Estimates from a network trained on simulations

junction between SrxPb1−xTiO3 (x = 0.5) and KxAg1−xSbO3 (x = 0.5) on BaTiO3(001) by an ML model of a dielectric-dependent hybrid+SOC (remark: this method failed a lab check) -> ΔEc (second layer relative to the first layer) -2.1 eV
orthorhombic Mg3Zn2GaN2 in Ima2 by ML-HSE06 hybrid DFT -> estimated band gap 0.0 eV